Surrogate-model predictions

| Formula | Case | Method | Diffusion barrier [eV] |
|---|---|---|---|
| 4H-SiC | Fe on the C site paired with a C vacancy in charge state 0 | ML-estimated r2SCAN | 4.71 |